Estimates, from a fitted model

Table. ML-estimated band gap [eV].
Nd3W0.85Mo0.15Cl3O6 | 3.4
Y0.04Zr0.96O2 | 5.5
SrLi2SiSe4 | 3.3
CrCu3LiTe4 | 0.66
Ca0.92HISr0.08 | 4.6
HoSr2PO6 | 6.0
Hg3Sn2Cs2Se8 | 1.9
IrHfCa2O6 | 0.79